Crystal & Space group & Functional & Predicted band gap [eV] \\
\hline
Cl4Na3Tl & Pmmm, No. 47 & ML-r²SCAN+rVV10 & 3.1 \\